# Machine-learning estimates for known or invented materials (not first-principles results)

We ran ML-r2SCAN on Fe2Ni5Pt [I4/mmm] and found that its plasma frequency ωp is 5.62 eV.
We ran an ML model of a learned potential on a-La₀.₅₈Al₀.₃₁Si₀.₁₁O₁.₅₅₅ and found that its mass density is 5.01 g/cm^3.
When the junction between Hg₀.₃₁₂₅Zn₀.₆₈₇₅S₀.₁₈₇₅Se₀.₈₁₂₅ and Al₀.₃₇₅In₀.₆₂₅As, (001) orientation, at the in-plane lattice constant of GaAs is calculated with ML-HSE06 with spin–orbit coupling (remark: this method failed a lab check), the conduction band offset Ec(In₀.₆₂₅Al₀.₃₇₅As) − Ec(Hg₀.₃₁₂₅Zn₀.₆₈₇₅S₀.₁₈₇₅Se₀.₈₁₂₅) is 0.45 eV.
We ran ML-r2SCAN+rVV10 with HSE06 band edges on TiC (100)/ML WSe₂ (remark: this method failed a lab check) and found that its electron injection barrier is 0.99 eV.
When NaRa₂GaO₄ [Pc] is calculated with ML-HSE06, the estimated bandgap energy is 4.32 eV.
When a-Zn₀.₅₆Sn₀.₂₈Ga₀.₁₆O₁.₃₆ is calculated with ML-r2SCAN+rVV10 (remark: a learned potential made the glass), the formation energy relative to the pure elements is -1.71 eV per atom.
We ran ML-r2SCAN+rVV10 with HSE06 band edges on Pd(111) on YPO4(100) (zircon structure) and found that its electron injection barrier is 4.30 eV.
When amorphous Sb20As14Ge19S24Te23 is calculated with an ML model of a learned potential, the mass density is 4.78 g/cm^3.
We ran ML-DD-RSH-CAM on the point defect Sn_{As} in CaAs₂ [P2₁/c] (remark: further charges may be stable) and found that its (0/−1) CTL above the VBM is 0.33 eV.
When the (101) face of RbCu₄S₃ [P4/mmm] is calculated with ML-r2SCAN, the ΔE_CH₃* (r2SCAN) is 0.88 eV.
We ran ML-r2SCAN+rVV10 with HSE06 band edges on the NbB (001)/V₂MoO₈ (010) contact (remark: this method failed a lab check) and found that its electron injection barrier is -0.11 eV.
We ran ML-r2SCAN+rVV10 on a-Si₀.₇₁Ti₀.₂₉O₂ (remark: a learned potential made the glass) and found that its mass density is 2.52 g/cm^3.
We ran ML-r2SCAN+rVV10 with HSE06 band edges on Te vacancy in BaRaTeSe [C2] (remark: further charges may be stable) and found that its (+1/0) CTL above the VBM is 2.45 eV.
When the (201) surface of Sr2Ga2O5 [P42/n] (from the bulk band edges) is calculated with ML-r2SCAN, the ionization energy is 5.56 eV.
We ran ML-HSE06 on C₆H₁₆AuBF₄N₄ [C2/c] and found that its estimated bandgap energy is 3.72 eV.
When SnZnF₆ [P1̄] is calculated with ML-r2SCAN, the clamped-ion permittivity ε∞ computed with the r2SCAN functional is 2.27.